Output of a DFT surrogate for known or invented materials (not first-principles results).

CaTiIrO6 (space group P-31c) by ML-r²SCAN -> shear modulus 53 GPa
Y₃SnSi (space group Pm-3m, #221) by ML-r²SCAN (remark: without LO-TO splitting) -> top optical phonon 288 cm⁻¹